1. 1L WSSe (S side down) in contact with Pd (111): ML-r2SCAN+rVV10 unrelaxed work of separation 1.32 J/m²
2. Fm-3m KCl(100) on Cmm2 V2MoO8(010): ML-r2SCAN+rVV10 with HSE06 band edges valence offset (film less substrate) -0.02 eV
3. Hg0.875Mg0.125Se/In0.375Al0.5Ga0.125As0.25P0.75 on Si(001): ML-HSE06 + spin-orbit coupling (remark: this method failed a lab check) electron barrier from the first layer into the second 1.20 eV
4. cesium hexachloroplatinate (Cs2PtCl6) (space group Fm-3m, no. 225), (110) surface: ML-r2SCAN+rVV10 surface energy 0.20 J/m2
5. Ba2 Ca1 Cu4 Mn1 Te4 (space group P-6m2, no. 187): ML-HSE predicted band gap 1.05 eV
6. C4 Er4 Ni13 (201) surface (space group Cmmm, no. 65): ML-r²SCAN surface energy 1.93 J/m2
7. B6 Fe4 Y1 (space group Cmcm, no. 63): ML-r2SCAN, quasi-harmonic to first order mean linear thermal expansion at 300 K by r2SCAN 7.0 10⁻⁶/K
8. amorphous Mo61Si39 oxide: ML-r2SCAN+rVV10 (remark: a learned potential made the glass) density 3.72 g/cm³
9. amorphous Si84Ta9La7 oxide: ML-r²SCAN (remark: a learned potential made the glass) formation energy -2.98 eV/atom
10. F1 Nb1 O3 Rb2 (space group I4mm, no. 107), migration of the fluorine vacancy, ion charge: -1, path: the easiest: ML-r2SCAN on a learned potential's paths migration barrier 1.09 eV
11. Mg4PoSe3 (space group P-6m2), at 300 K: ML-r2SCAN+rVV10 isotopically pure lattice thermal conductivity 3.02 W/(m K)
12. Ge5 K8 O14 (10-14) surface (space group R-3c, no. 167): ML-r²SCAN ionization potential 4.09 eV